These calculated values have been blurred a little, so none is exact

At the approximate HSE06 level, a substitutional C impurity at the Al site paired with a substitutional C impurity at the Al site in alpha-alumina (space group No. 167) (remark: C_Al–C_Al(-4) may not be converged; C_Al–C_Al(-6) may not be converged) shows a transition level above valence band (-4/-6) of 6.82 eV.
At the approximate HSE06 level, a substitutional N impurity at the O site paired with interstitial H in o-hafnium oxide (space group No. 29) (remark: the host may rearrange around N_O–H_i(+6); N_O–H_i(+6) may not be converged) shows a transition level above valence band (+6/+4) of 0.98 eV.
According to approximate HSE06, Sc on Hf's site in HfZrO4 (space group Pc) (an ordered alloy) (remark: the host may rearrange around Sc_Hf(+1)) has a transition level above valence band (+1/0) of 0.72 eV.
At the approximate HSE06 level, a substitutional C impurity at the O site paired with a substitutional La impurity at the Zr site in monoclinic zirconia (remark: the host may rearrange around C_O–La_Zr(+5); C_O–La_Zr(+5) may not be converged) shows a transition level above valence band (+5/+3) of 3.05 eV.